# ML estimates for possibly hypothetical materials (not simulated directly)

| Formula | Method | Interfacial energy per unit area (γ_int) [J/m^2] |
|---|---|---|
| TiSi/ZnO (10-10) | ML-r2SCAN | -0.4 |
| Au3In/GaN (000-1) | ML-r2SCAN | 1.0 |
| VGe2/3C-SiC (110) | ML-r2SCAN | 2.4 |
| La3In/GaN (0001) | ML-r2SCAN | -0.3 |
| MnSi/ZnTe (001) | ML-r2SCAN | 2.2 |
| HfN/Si (110) | ML-r2SCAN | 1.4 |
| HfGe2 on GaN(000-1) | ML-r2SCAN | 0.5 |
| TiRu/InAlP2 (110) | ML-r2SCAN | 0.9 |
| TiAl3 on InAlP2(001) | ML-r2SCAN | 0.7 |
| BePd/diamond (100) | ML-r2SCAN | 4.1 |
| PdSn3/diamond (110) | ML-r2SCAN | 4.1 |
| CaAu5/N-terminated diamond (100) | ML-r2SCAN | 3.2 |
| Pt2Si/GaAs (100) | ML-r2SCAN | 0.9 |
| ScGa/CdSe (000-1) | ML-r2SCAN | -1.2 |
| LaOs2 on CdS(10-10) | ML-r2SCAN | -1.7 |
| ZrRu/ZnO (000-1) | ML-r2SCAN | -1.8 |
| Hf2Ga3/In2AsP (001) | ML-r2SCAN | 0.4 |
| Zr5Si3/AlP (001) | ML-r2SCAN | 0.5 |
| PdCoO2 on Si(111), with segregated In | ML-r2SCAN | -4.1 |
| InBi on BAs(001) | ML-r2SCAN | 0.5 |
| LaRh3/Ge (110) | ML-r2SCAN | -0.7 |
| Ti5Te4/CdTe (110) | ML-r2SCAN | 0.2 |
| Ca5Au2/Si (111), with Y segregation | ML-r2SCAN | -0.2 |
| Pd2Si on O-terminated diamond(001) | ML-r2SCAN | -1.3 |